Estimates, from a fitted model

# ML-estimated effective mass [m₀]; ML-estimated characteristic Debye temperature [kelvins]; ML-estimated thermal conductivity [W/(m K)]; ML-estimated bulk modulus [GPa]; ML-estimated melting temperature [K]
Ag1.7Cu0.3Se | 0.183 161 0.264 64 1078
Sb2S2.82Se0.18 | 0.464 210 0.96 28.0 801
KCdSb | 0.093 180 1.64 25.2 1027
beryllium phosphide (Be3P2) | 0.357 751 19.6 98 1981
Ba9Si6GeP13 | 0.53 279 1.58 48.6 1607
Eu0.6Ge0.4S | 0.475 255 1.41 45.1 1404
Ba3InSb3 | 0.56 173 0.77 30.1 1351
Ba0.98La0.02SnO3 | 0.231 515 8.0 169 2098
ZnSe2Pd | 0.351 216 3.47 52 1179
RbAg2I3 | 0.321 94.8 0.164 11.3 631
ZnSiSe3 | 0.198 228 1.70 38.8 1073
Pb0.85Sn0.15S | 0.127 202 0.79 47.8 1131
CdBr | 0.309 138 1.11 21.2 699
Bi3Ga5S12 | 0.69 234 1.28 32.5 1102
NaLi2P | 0.333 525 4.09 31.8 1131
K0.874Rb0.076Au1.86Se2 (I4/mmm) | 0.377 129 2.95 23.6 907